Compound & Space group & System & Functional & Result \\
\hline
Ti2V2Rh & I4/mmm & (001) surface & an ML model of the study of adsorption in HSE06 (starting from r2SCAN's structures) & HSE06 adsorption energy of H -0.97 eV \\
Ga1 Sc3 V2 & P$\bar{3}$m1 & (01$\bar{1}$3) facet & an ML model of the study of adsorption in HSE06+D4 (starting from r2SCAN+rVV10's structures) & energy of adsorption of CO from the D4-corrected HSE06 hybrid functional -3.43 eV \\
PdCo2Al4 & R-3m & (0001) surface & ML-RPBE & RPBE adsorption energy of OH -0.77 eV \\
ScTaW2C4 & Pnma & (011) surface & an ML model of the study of adsorption in HSE06+D4 (starting from r2SCAN's structures) & H* adsorption energy ΔE$_{ads}$ (hybrid DFT, HSE06+D4) -1.11 eV \\
Al1 Cr1 In1 Nb1 Ni4 & P$\bar{3}$1m & (3$\bar{1}$$\bar{2}$1) facet & ML-RPBE & RPBE adsorption energy of CH$_3$ 0.42 eV \\
Sc2O3 & Fddd & (001) surface & an ML model of the study of adsorption in HSE06 (starting from r2SCAN's structures) & CO adsorption energy (HSE06) -0.37 eV \\
Al1 Mg3 Mn8 Si8 & C2/m & (20$\bar{1}$) facet & ML-RPBE & RPBE adsorption energy of H -0.45 eV \\
In2 Ta1 & P6$_2$22 & (11$\bar{2}$1) facet & an ML model of the study of adsorption in HSE06 (starting from r2SCAN's structures) & HSE06 adsorption energy of S -2.37 eV \\